Values estimated by a neural network for real and hypothetical materials (not first-principles results)

crystal	space group	case	method	remark	result
Sr2GeS3	Immm, orthorhombic	-	ML-r2SCAN meta-GGA	-	effective hole mass 0.51 m_e
As18Sb28Si11S38Te5 glass	-	-	ML-HSE06 hybrid DFT	a learned potential made the glass	estimated electronic gap not counting tail states 1.93 eV
CaAl2Ir3	P4/mmm	-	ML-r2SCAN meta-GGA	-	estimated band gap 0.00 eV
film of Rh (001) on baddeleyite-structured ZrO2 (001)	-	-	ML-r2SCAN+rVV10 with HSE06 band edges	-	Schottky barrier height for electrons 1.76 eV
Zn2SbAs	Pca21	-	ML-r2SCAN+rVV10	-	formation energy from the elements -0.12 eV per atom
Ca5Si3/ZnO (0001) contact	-	-	ML-r2SCAN with HSE06 band edges	this method failed a lab check	Schottky barrier height for electrons -0.51 eV
BiMnInO6	P-31c, trigonal	-	ML-r2SCAN+U+rVV10	-	compression modulus 169 GPa
Sr9Ti2Sn10Rh5	Pmmm, orthorhombic	-	ML-r2SCAN+rVV10	-	estimated band gap 0.00 eV
β-Al1.25In0.5Ga0.25O3/β-Al1.25In0.25Ga0.5O3 heterostructure, strained to β-Al1.25Ga0.75O3 (001)	-	-	an ML model of a dielectric-dependent hybrid + SOC	this method failed a lab check	VBM of β-Al1.25In0.5Ga0.25O3 relative to β-Al1.25In0.25Ga0.5O3 0.17 eV
IrLaS (201) surface	P2_13, cubic	-	ML-r2SCAN+rVV10	-	ionization energy 3.54 eV
Si0.125Ge0.875/Si0.96875Sn0.03125 on GaAs(001)	-	-	ML-HSE06 + SOC	this method failed a lab check	CBM of Si0.96875Sn0.03125 relative to Si0.125Ge0.875 -0.67 eV
Ag(111) on Zr-ended CaZrO3(010) (orthorhombic perovskite structure)	-	-	ML-r2SCAN+rVV10	this method failed a lab check	work of separation W_sep 0.90 J m⁻²
YLuGaAlO6	P-1, triclinic	-	ML-HSE06 hybrid DFT	-	electronic dielectric constant 3.78
35.1In2O3–64.9SiO2 glass (mol%)	-	-	ML-r2SCAN with HSE06's shift	a learned potential made the glass; this method failed a lab check	estimated E_g (Tauc) 3.48 eV
face-centered cubic Ag (100)/cubic K2Se (111) interface	-	-	ML-r2SCAN+rVV10 with HSE06 band edges	this method failed a lab check	Schottky barrier height for electrons 0.95 eV
Ag2Zn2SiO5	P6_3, hexagonal	-	ML-r2SCAN meta-GGA	-	estimated band gap 0.81 eV
orthorhombic P (010) deposited on 3R-CuCrO2 (11-20)	-	-	ML-r2SCAN+rVV10 with HSE06 band edges	-	VBM of P relative to CuCrO2 1.07 eV
C4H4O5N	P-1, triclinic	-	ML-r2SCAN meta-GGA	-	electronic dielectric constant 2.77
AuSb2/Ga2AsSb (001) contact	-	-	ML-r2SCAN meta-GGA	-	energy per unit interface area 0.58 J m⁻²
CrRh3	P4_2/mnm, tetragonal	-	ML-r2SCAN+rVV10	-	estimated band gap 0.00 eV
NaLaMoO5	C2/m	(110) surface	ML-r2SCAN meta-GGA	-	E_surf 0.42 J m⁻²
In (001)/single-layer Bi2Te3	-	-	ML-r2SCAN+rVV10	-	unrelaxed work of adhesion 0.42 J m⁻²
Bi3(AsO4)2 (010) surface	P2_1/c, monoclinic	from the bulk band edges	ML-HSE06 hybrid DFT	-	ionization energy 6.24 eV
single-layer MoSe2 covered by amorphous Ta0.7B0.3O2.2	-	-	ML-r2SCAN with hybrid band edges	a learned potential made the glass; this method failed a lab check	electron barrier height 0.71 eV
Hf4ZrN4	I4/m	(001) surface	ML-DFT-LDA	-	WF 3.05 eV
Fe3Sn2S3Cl3O12F8	C2/c, monoclinic	calculated at 300 K	ML-r2SCAN meta-GGA	-	phonon thermal conductivity of the isotopically pure crystal 1.17 W/(m K)
BaNiS2	Cm, monoclinic	vacancy-mediated barium self-diffusion, ion charge: 2, path: the easiest	ML-r2SCAN+U on a learned potential's paths	-	activation barrier for hopping 1.01 eV
Ta2RuPd	P4/mmm, tetragonal	-	ML-r2SCAN meta-GGA	-	ħω_p 5.96 eV
La3Se4/Si (111) contact	-	-	ML-r2SCAN with HSE06 band edges	this method failed a lab check	Schottky barrier height for electrons 0.28 eV
BSb	P63mc	(11-20) surface	ML-r2SCAN+rVV10	-	ionization energy 4.79 eV
Lu4Cd3Sb3As3O24 (011) surface	P-1, triclinic	from the bulk band edges	ML-r2SCAN meta-GGA	-	ionization energy 7.42 eV
HfAlRh2 (001) surface	P1, triclinic	-	ML-r2SCAN meta-GGA	-	E_surf 1.96 J m⁻²